Surrogate-model predictions

Calculations on the Ge-on-B substitution and substitutional La on the B site on neighbouring sites in h-BN with ML-estimated HSE06 (remark: shallow levels aren't counted) yield a E(0/-1) − E_VBM of 3.4 eV.
Calculations on interstitial Ga next to interstitial Na in wurtzite GaN in P63mc with ML-estimated HSE06 (remark: shallow levels aren't counted) yield a transition level for +4/+2 relative to the VBM of 1.55 eV.
Calculations on a nearest-neighbor pair of Y in place of one C atom and a S atom occupying a C site in diamond with surrogate HSE06 (remark: shallow levels aren't counted) yield a 0/-1 thermodynamic level (from VBM) of 4.41 eV.
Calculations on the Cr interstitial carrying total charge 0 in monoclinic ZrO2 with ML-estimated r2SCAN yield a long-range migration barrier of 2.39 eV.
Calculations on the Ba_Y-S_O complex in bixbyite Y2O3 with ML-estimated HSE06 yield a neutral-state association energy of 1.35 eV.
Calculations on a Cl atom at an interstitial site beside a V_Mg vacancy in rock-salt MgO with ML-HSE06 yield a defect-pair binding energy for v_Mg(-1) + Cl_i(+1) → v_Mg–Cl_i(0) of 2.79 eV.
With estimated HSE06, we obtain for the nearest-neighbour pair of K occupying one Ge site and the C-on-O substitution in rutile GeO2 (remark: shallow levels aren't counted) a position of the +1/-1 level above the VBM of 2.24 eV.
With surrogate HSE06, we obtain for Sr in place of one Al atom beside P in place of one O atom in rhombohedral LaAlO3 (remark: shallow levels aren't counted) an energy of the +6/+4 transition above the valence band top of 1.16 eV.
With estimated r2SCAN, we obtain for W_int carrying total charge +4 in bixbyite In2O3 a hopping barrier for long-range diffusion of 1.69 eV.
With surrogate HSE06, we obtain for the Cu-on-Zn substitution and the Cu_Zn substitutional defect side by side in wurtzite ZnO in P63mc a pair binding energy (Cu_Zn(0) + Cu_Zn(+1) → Cu_Zn–Cu_Zn(+1)) of 0.22 eV.
With surrogate HSE06, we obtain for a complex of the vanadium interstitial and Ti at the Ga position in monoclinic Ga2O3 an E_b for neutral defects (energy cost of separating the pair) of 0.27 eV.
Calculations on Ti substituting for Al directly beside the Be interstitial in sapphire (Al2O3) with surrogate HSE06 yield a complex binding energy with E_F at the valence band's top of -0.82 eV.
Calculations on one Ga atom in place of a host N atom paired with the Y-on-Si substitution at nearest-neighbour distance in orthorhombic Si2N2O with ML-predicted HSE06 (remark: shallow levels aren't counted) yield a position of the +2/+1 level above the VBM of 1.08 eV.
Calculations on P at a site normally held by Si adjacent to Sb occupying one Si site in 4H-SiC with ML-estimated HSE06 yield a binding energy of the neutral pair of 0.15 eV.
With ML-predicted r2SCAN, we obtain for mobile interstitial Ge [+1] in Si in Fd-3m (diamond-cubic) a migration energy of 0.72 eV.
With ML-HSE06, we obtain for the nearest-neighbour pair of an extra Fe atom between lattice sites and one P atom in place of a host In atom in zinc-blende InP (remark: shallow levels aren't counted) a +1/0 thermodynamic level (from VBM) of 0.99 eV.
With ML-estimated HSE06, we obtain for chlorine substituting for tellurium next to a Fe_i interstitial in zinc-blende CdTe a pair binding energy for a Fermi level at mid-gap of 0.03 eV.
With estimated HSE06, we obtain for Hf replacing a Si atom next to a Cu_i interstitial in hafnon, HfSiO4 (remark: shallow levels aren't counted) a transition level above valence band (+3/+2) of 0.55 eV.
With estimated HSE06, we obtain for Zr_int with charge +2 in zinc-blende ZnSe a hopping barrier for long-range diffusion of 1.39 eV.
With ML-HSE06, we obtain for Se migration by the vacancy mechanism in BeO in P63mc (wurtzite, on O's site, paired with a vacancy of O, charge 0) a kinetic barrier to long-range diffusion of 5.48 eV.
With ML-r2SCAN, we obtain for the Zr_Ga-V_Ga pair in charge state -2 in GaP in F-43m (zinc-blende) a rate-limiting migration barrier of 2.16 eV.
Calculations on a Li_Zn substitution beside La replacing a Ga atom in InGaZnO4 in P2/m (an ordered alloy) with estimated HSE06 yield a neutral-state association energy of 0.41 eV.
Calculations on the Be_Zr-Fe_Hf complex in Hf0.5Zr0.5O2 in hafnia's polar orthorhombic form, with Hf and Zr in alternate (001) planes with estimated HSE06 yield a complex binding energy, Be_Zr(+1) + Fe_Hf(0) → Be_Zr–Fe_Hf(+1) of 0.8 eV.
With estimated HSE06, we obtain for La on O's site next to Sc on La's site in A-type La2O3 (remark: shallow levels aren't counted) a ε(+3/+1) above the valence band maximum of 3.13 eV.